| crystal | functional | remark | n-type barrier height [eV] |
|---|---|---|---|
| Ti2Ga/ZnSe (110) stack | ML-r2SCAN with HSE06 band edges | this method failed a lab check | 0.59 |
| ReO3 on Si(110) | ML-r2SCAN with HSE06 band edges | this method failed a lab check | 0.53 |
| CrGe/Ge (110) stack | ML-r2SCAN with HSE06 band edges | this method failed a lab check | 0.59 |
| Y3Au2/O-terminated diamond (001) stack | ML-r2SCAN with HSE06 band edges | this method failed a lab check | 3.87 |
| LuSi/diamond (111) stack | ML-r2SCAN with HSE06 band edges | this method failed a lab check | 4.19 |
| Rh on AlGaN2(0001) | ML-r2SCAN with HSE06 band edges | this method failed a lab check | 2.60 |
| Ti2Pd3 on Si(001), with segregated Ag | ML-r2SCAN with HSE06 band edges | this method failed a lab check | 0.51 |
| Pd2Si/AlGaN2 (0001) stack | ML-r2SCAN with HSE06 band edges | this method failed a lab check | 1.95 |
| Mo3Ga/AlN (0001) stack | ML-r2SCAN with HSE06 band edges | this method failed a lab check | 2.37 |
| ZrIr2/ZnS (001) stack | ML-r2SCAN with HSE06 band edges | this method failed a lab check | 0.92 |
| Ti2N/GaAs (001) stack | ML-r2SCAN with HSE06 band edges | this method failed a lab check | 0.61 |
| CaSi2/F-terminated diamond (110) stack | ML-r2SCAN with HSE06 band edges | this method failed a lab check | 0.91 |
| Au3Cu/Ga2AsP (001) stack | ML-r2SCAN with HSE06 band edges | this method failed a lab check | 1.24 |
| Zr2Ga on diamond(111) | ML-r2SCAN with HSE06 band edges | this method failed a lab check | 4.03 |
| NbIr/Ge (110) stack | ML-r2SCAN with HSE06 band edges | this method failed a lab check | 0.53 |
| TaAl3/Si (001) stack, with segregated La | ML-r2SCAN with HSE06 band edges | this method failed a lab check | 0.24 |
| Mg2Au/InP (001) stack | ML-r2SCAN with HSE06 band edges | this method failed a lab check | 0.22 |
| Ta2Si/ZnO (0001) stack | ML-r2SCAN with HSE06 band edges | this method failed a lab check | -0.77 |
| V3Sn/diamond (001) stack | ML-r2SCAN with HSE06 band edges | this method failed a lab check | 3.75 |
| YRh2/AlGaN2 (0001) stack | ML-r2SCAN with HSE06 band edges | this method failed a lab check | 1.67 |
| Ni4B3/InAlAs2 (110) stack | ML-r2SCAN with HSE06 band edges | this method failed a lab check | 0.43 |
| HfPt3/InAs (001) stack | ML-r2SCAN with HSE06 band edges | this method failed a lab check | -0.30 |
| HfNi2Ga on CdZnTe2(110) | ML-r2SCAN with HSE06 band edges | this method failed a lab check | 0.43 |
| GdSi on 4H-SiC(0001) | ML-r2SCAN with HSE06 band edges | this method failed a lab check; 4f levels left out | 0.98 |